Formula  Space group  Method  Result
SmMg5VMo2O11  C2/c  ML-r2SCAN+U  mean electron effective mass 4.3 m_e
Cs₉K₃Tl₄Br₄Cl₁₂  Pc  ML-r2SCAN and r2SCAN+rVV10  electronic permittivity 2.77
Hf3TiPoTe  P4mm  ML-DFT (r2SCAN)  formation energy -0.47 eV/atom
P63/mmc InGaO3(0001) on Fm-3m Mg2Si(110), fit 2  -  ML-r2SCAN+rVV10 with HSE06 band edges  valence offset (film less substrate) -3.59 eV